Machine-learning estimates for known or invented materials (not calculations)

Compound; Space group; System; Method; Remark; Result
ZnCdSe (Zn content 31.25%)/In0.8125Ga0.1875As0.375P0.625 on InP(001); -; -; ML-HSE06 + SOC; this method failed a lab check; electron barrier from the first layer into the second 0.0 eV
NaCa4InS6; C2/m; -; ML-r2SCAN+D4; -; energy of formation -2.0 eV per atom
(1 0 2) GaScS3 surface; Pnma; from the bulk band edges; ML-DFT-HSE06; -; ionization potential 7.0 eV
TiPt2Cu2; C2/m; -; ML-DFT-r2SCAN; -; plasma frequency 4.0 eV
a-ITZO (Sn:In:Zn = 42:31:27); -; -; ML-DFT-r2SCAN; a learned potential made the glass; static dielectric constant 15
amorphous Te65Lu16Zr13Zn6 oxide; -; -; ML-DFT-r2SCAN; a learned potential made the glass; static dielectric constant 17
Ta (110) on top of monoclinic tungsten trioxide-structured WO3 (010); -; -; ML-r2SCAN+rVV10 with HSE06 band edges; -; electron barrier -0.2 eV
Hg(NbO3)2; P2_1; -; ML-r2SCAN and r2SCAN+rVV10; -; electronic permittivity 5.6
NbAl12; R-3; -; ML-DFT-r2SCAN; -; plasma frequency 4.5 eV
Pb(001) on PtSi(210) (MnP structure); -; -; ML-r2SCAN+rVV10; this method failed a lab check; work of separation 1.4 J/m²
amorphous Cu58Hf36Te6 oxide; -; -; ML-DFT-r2SCAN; a learned potential made the glass; static dielectric constant 16
Li2HgCl4; Iba2; -; ML-r2SCAN+rVV10; -; energy of formation -1.5 eV per atom